Estimated by a model fitted to DFT

estimated r2SCAN+rVV10 predicts that a film of monoclinic Pt3Si (11-1) on cubic Pt (111) has a work of separation of 3.9 J/m².

estimated r2SCAN+rVV10 predicts that a film of cubic V3Sb (110) on cubic MgTe2 (110) (remark: this method failed a lab check: work of separation) has a work of separation of 3.5 J/m².

estimated r2SCAN+rVV10 predicts that a Ba (110) coating on Ta2O5 (100) (remark: this method failed a lab check: a work of adhesion's change between two substrates) has a work of separation of 1.3 J/m².

estimated r2SCAN+rVV10 gives P3221 SiO2(10-11) on R3m GeTe(11-20) a work of separation of 1.4 J/m².

estimated r2SCAN+rVV10 gives F-43m BN(100) on P213 ZrOS(100) a work of separation of 2.6 J/m².

estimated r2SCAN+rVV10 predicts that a film of cubic PaAs (100) on tetragonal Pt3Ge (112) has a work of separation of 3.1 J/m².

estimated r2SCAN+rVV10 predicts that a film of tetragonal Nb3B2 (100) on tetragonal TiAl3 (112) has a work of separation of 3.9 J/m².

estimated r2SCAN+rVV10 gives a film of tetragonal YSi2 (001) on TiSi2 (001) [Fddd] a work of separation of 2.4 J/m².